Machine-learning estimates, not calculations

When cubic NbC (100) covered by orthorhombic LaRh (010) is calculated with ML-estimated r2SCAN+rVV10, the interface separation energy is 1.7 J m⁻².
When tetragonal K$_2$MgH$_4$ (001) covered by cubic SrTl (110) is calculated with ML-estimated r2SCAN+rVV10 (remark: this method failed a lab check: work of separation), the interface separation energy is 0.4 J m⁻².
We ran ML-estimated r2SCAN+rVV10 on rhombohedral La$_4$Ti$_3$O$_{12}$ (01$\bar{1}$2) covered by orthorhombic CoGe$_2$ (110) (remark: this method failed a lab check: work of separation) and found that its interface separation energy is 1 J m⁻².
When hexagonal MoC (10$\bar{1}$0) covered by cubic PrPt$_2$ (111) is calculated with ML-estimated r2SCAN+rVV10, the interface separation energy is 3.8 J m⁻².
When cubic NaCl (110) covered by orthorhombic K$_2$SO$_4$ (100) is calculated with ML-estimated r2SCAN+rVV10, the interface separation energy is 0.4 J m⁻².
We ran ML-estimated r2SCAN+rVV10 on hexagonal Li$_3$As (0001) covered by hexagonal Hf$_5$Si$_3$ (0001) (remark: this method failed a lab check: work of separation) and found that its interface separation energy is 2.2 J m⁻².
When monoclinic Pt$_5$Se$_4$ (001) covered by cubic Mo$_3$Al$_2$C (100) is calculated with ML-estimated r2SCAN+rVV10, the interface separation energy is 2.4 J m⁻².
We ran ML-estimated r2SCAN+rVV10 on cubic LaN (100) covered by cubic NbIr$_3$ (100) (remark: this method failed a lab check: work of separation) and found that its interface separation energy is 3.8 J m⁻².
We ran ML-estimated r2SCAN+rVV10 on brookite-structured TiO$_2$ (001) with a Na (110) overlayer (remark: this method failed a lab check: a work of adhesion's change between two substrates) and found that its work of interfacial separation per unit area is 1.2 J m⁻².
We ran ML-estimated r2SCAN+rVV10 on N-terminated Ta$_2$N ($\bar{1}$2$\bar{1}$1) with a Co (0001) overlayer (remark: this method has passed no lab check, and failed one on pairs that react) and found that its work of interfacial separation per unit area is 3.8 J m⁻².
We ran ML-estimated r2SCAN+rVV10 on hexagonal Hf$_3$Al$_3$C$_5$ (0001) covered by orthorhombic NiSi (111) and found that its interface separation energy is 3.6 J m⁻².
We ran ML-estimated r2SCAN+rVV10 on MgF$_2$ (100) with an Y (0001) overlayer (remark: this method failed a lab check: a work of adhesion's change between two substrates) and found that its work of interfacial separation per unit area is 0.8 J m⁻².
When cubic Nb$_3$Au (110) covered by hexagonal Pt$_2$Ge (10$\bar{1}$0) is calculated with ML-estimated r2SCAN+rVV10, the interface separation energy is 4.7 J m⁻².
When Pnma LaScO3(100) on F-43m YPtSb(110) is calculated with ML-estimated r2SCAN+rVV10, the interface separation energy is 1.1 J m⁻².
When cubic BaF$_2$ (110) covered by monoclinic ZrS$_3$ (001) is calculated with ML-estimated r2SCAN+rVV10, the interface separation energy is 0.3 J m⁻².
We ran ML-estimated r2SCAN+rVV10 on Im-3m Nb(110) on Pnna BiNbO4(010) (remark: this method failed a lab check: work of separation) and found that its interface separation energy is 1.9 J m⁻².
When Cmcm SrSn(111) on Im-3m Ta(110) is calculated with ML-estimated r2SCAN+rVV10, the interface separation energy is 2.1 J m⁻².
When Pnma PrScO3(100) on F-43m GaP(110) is calculated with ML-estimated r2SCAN+rVV10, the interface separation energy is 1.3 J m⁻².
When orthorhombic BaBr$_2$ (101) covered by cubic GaP (110) is calculated with ML-estimated r2SCAN+rVV10, the interface separation energy is 0.5 J m⁻².
When trigonal Sc$_2$C (01$\bar{1}$1) covered by tetragonal HfH$_2$ (101) is calculated with ML-estimated r2SCAN+rVV10, the interface separation energy is 2 J m⁻².
We ran ML-estimated r2SCAN+rVV10 on MgF$_2$ (101) with a Rh (001) overlayer (remark: this method failed a lab check: a work of adhesion's change between two substrates) and found that its work of interfacial separation per unit area is 0.8 J m⁻².
When TiO$_2$ (101) [P4$_2$/mnm] covered by cubic Li$_2$Te (111) is calculated with ML-estimated r2SCAN+rVV10, the interface separation energy is 0.5 J m⁻².
We ran ML-estimated r2SCAN+rVV10 on hexagonal CdS (10$\bar{1}$0) covered by rhombohedral CsICl$_2$ (10$\bar{1}$1) and found that its interface separation energy is 0.5 J m⁻².
We ran ML-estimated r2SCAN+rVV10 on Pm-3n Nb3Sn(111) on Pm-3m Ba3SnO(111) and found that its interface separation energy is 2 J m⁻².